Estimates, from a fitted model

ML-estimated electrical resistivity [μΩ·cm]
Ge2.98Sb0.02V5, 242
CoMnP0.9Si0.1, 212
Rh0.95Ga0.05As0.968, 169
Au2Pb0.932Cd0.019, 39.1
LaCoAsN, 249
Rh1.08Ge0.75Si0.25, 95
Ho2Ga3Rh, 59
DyOSb, 73
Zn2N, 45.6
Cmcm Nd2Al5Ge, 53
I4/mmm SrFe2As0.7P1.3, 143
PrB2Ru2C, 64
YbB2C, 62
Co2NiSe4, 277
Nd3Sc5Al12Ge7, 45.8
SmPt3P, 105
C2/m MgFe5, 34.0
Fd-3m CuCo2Te4, 176
Co2Ru, 15.4
LaAl1.5Si0.5, 63
AlN3Zr4, 120
Bi2Er6Nb, 142
P6/mmm LuNi3B2, 26.9
Cr1.88Sc0.12SeTe, 451